Values estimated by a neural network for real and hypothetical materials (not simulated directly)

Crystal & Space group & System & Functional & Remark & Result \\
\hline
a-SiO$_2$/Ga$_3$Pt interface & - & - & ML-r2SCAN meta-GGA & a learned potential made the glass; this method failed a lab check & WF_eff 4.2 eV \\
(0001) Y$_4$GeTe$_3$ surface & R-3m & - & ML-r²SCAN+D4 & - & electron work function 4.4 eV \\
Ag$_2$HfI$_2$Cl$_4$ & P2/c & - & ML-r²SCAN+rVV10 & - & conduction-band effective mass 1.8 m_0 \\
Zn0.8125Mg0.1875Se/GaAs0.1875Sb0.8125 on GaAs0.1875Sb0.8125(001) & - & - & ML-HSE06 + SOC & this method failed a lab check & conduction-band edge of the second layer above that of the first layer 0.0 eV \\
NaNiF$_4$ & P2$_1$/c & at T = 300 K & ML-r²SCAN+U & - & κ$_{lat}$ without phonon-isotope scattering 2.2 W m⁻¹ K⁻¹ \\
Y$_2$TiPt$_4$Al$_3$ & P-4m2 & - & ML-r2SCAN meta-GGA & - & compression modulus 141 GPa \\
Si0.03125Sn0.96875/Si0.28125Ge0.71875 on Si0.25Ge0.75(001) & - & - & ML-HSE06 + SOC & this method failed a lab check & valence-band edge of the first layer above that of the second layer 0.6 eV \\
BaTiO$_3$/BaTi$_x$Ge$_{1-x}$O$_3$ (x = 0.25) heterojunction, pseudomorphic on KNb$_{0.5}$Sb$_{0.5}$O$_3$(001) & - & - & an ML model of a dielectric-dependent hybrid + SOC & this method failed a lab check & valence-band edge of the first layer above that of the second layer 0.1 eV \\
MgPtO$_3$ & R3c & - & ML-r2SCAN meta-GGA & - & low-frequency dielectric constant 12 \\
Ta$_3$V$_7$ & C2/m & - & ML-r2SCAN meta-GGA & - & G-modulus 51 GPa \\
Ba$_2$ZrO$_4$(001) [I4/mmm]/Ca$_4$Bi$_2$O(001) [I4/mmm] stack & - & - & ML-r²SCAN+rVV10 with HSE06 band edges & - & valence-band edge of the film above that of the substrate -3.9 eV \\
Ti$_3$Zn$_6$Cu$_6$Si & I4/mmm & - & ML-r2SCAN meta-GGA & - & intrinsic resistivity at 300 K 28 micro-ohm cm \\
Sr$_3$Zn$_2$O$_6$ & R-3c & neutral strontium vacancy, at the Sr-rich extreme & ML-r²SCAN+U & - & defect formation energy 8.5 eV \\
tungsten silicon lanthanum oxide glass (Si/(W+Si+La) = 0.24, La/(W+Si+La) = 0.15) & - & - & ML-r2SCAN meta-GGA & a learned potential made the glass & total dielectric constant (electronic + ionic) 9 \\
Ce12CuAg3SeN3 & P21/m & (001) surface & ML-r2SCAN meta-GGA & - & electron work function 2.7 eV \\
Tl$_2$Ti$_3$Te$_6$ & C2/m & - & ML-r2SCAN meta-GGA & - & r2SCAN plasma frequency 1.7 eV \\
In$_x$Ga$_{1-x}$P (x = 0.5)/In$_{0.25}$Al$_{0.25}$Ga$_{0.5}$P heterojunction, pseudomorphic on InP(001) & - & - & ML-HSE06 + SOC & this method failed a lab check & conduction-band edge of the second layer above that of the first layer 0.1 eV \\
Ba0.5Sr0.5HfO3/KNbO3 on SrTiO3(001) & - & - & an ML model of a dielectric-dependent hybrid + SOC & this method failed a lab check & conduction-band edge of the second layer above that of the first layer -2.8 eV \\
bilayer InSiTe & - & - & ML-r²SCAN+rVV10 & this method failed a lab check & ideal work of separation 0.26 J m-2 \\
Zn$_2$MgSO$_6$ & C2/c & - & ML-r²SCAN+U & - & compression modulus 137 GPa \\
indium fluoride & R-3c & - & ML-r2SCAN meta-GGA & - & direction-averaged coefficient of linear thermal expansion (CLTE) at 300 K 21 ppm/K \\
P-4m2 InGaAs2(100) [zincblende (110)] on P3121 AlAsO4(0001) & - & - & ML-r²SCAN+rVV10 with HSE06 band edges & - & valence-band edge of the film above that of the substrate 3.9 eV \\
Sm$_3$WO$_6$Cl$_3$ & P6$_3$/m & neutral samarium vacancy, at the Sm-rich extreme & ML-r2SCAN meta-GGA & - & defect formation energy 14.0 eV \\
NaTlCr$_2$O$_8$ & C2/m & - & ML-r2SCAN meta-GGA & without LO-TO splitting & highest Γ-point phonon frequency 1008 cm⁻¹ \\
Pd$_5$In$_3$–Si(100) interface, with interfacial B & - & - & ML-r2SCAN meta-GGA & - & areal energy density of the interface 0.7 J m-2 \\
CdSe(10-10) [P6$_3$mc]/CdSnP$_2$(100) [I-42d] stack & - & - & ML-r²SCAN+rVV10 with HSE06 band edges & - & valence-band edge of the film above that of the substrate -0.4 eV \\
Zr-terminated ZrB$_2$(0001) (aluminium diboride structure)–Cd(0001) interface & - & - & ML-r²SCAN+rVV10 & this method failed a lab check & work of separation W$_{sep}$ 2.8 J m-2 \\
CdBiIn & C2/m & - & ML-HSE06 hybrid DFT & - & estimated band-gap energy 0.0 eV \\
Si/Si$_{1-x}$Ge$_x$ (x = 0.28125) heterojunction, pseudomorphic on Si$_{0.25}$Ge$_{0.75}$(110) & - & - & ML-HSE06 + SOC & this method failed a lab check & valence-band edge of the first layer above that of the second layer -0.1 eV \\
PaVO$_5$ & C2/c & - & an ML model of an optimally tuned hybrid with spin-orbit coupling & - & estimated band-gap energy 5.0 eV \\
C$_{10}$H$_5$S$_2$NO$_2$ & P-1 & - & ML-r²SCAN+rVV10 & - & estimated band-gap energy 1.8 eV \\
FeBe3 & P-4m2 & (100) surface & an ML model of the study of adsorption in HSE06+D4 (starting from r²SCAN+rVV10's structures) & - & HSE06-D4 E$_{ad}$ of S -2.8 eV \\